Estimates, from a fitted model

Columns: ML-estimated relative permittivity; ML-estimated thermal conductivity κ [W/m·K]; ML-estimated band gap energy [eV]; ML-estimated linear thermal expansion coefficient [10⁻⁶ K⁻¹]; ML-estimated bulk modulus [GPa]
Ga₂CaAs₂O₇ = 8.6, 2.05, 4.30, 9, 57
Cs3InV2O8 = 9.8, 1.39, 3.46, 20, 42.1
GePbS₄ = 18.8, 1.34, 2.21, 12, 26.1
Tm₂Si₄O₁₁ = 7.3, 3.74, 7.06, 6.1, 102
W₄CuO₁₀ = 20.7, 4.74, 1.04, 7.4, 194
V2Sn(OLi)6 = 14.1, 2.70, 1.39, 17, 91
PtLa₂O₅ = 18.6, 2.91, 1.92, 10, 138
WAlPrO₆ = 24.0, 3.13, 3.74, 6.5, 151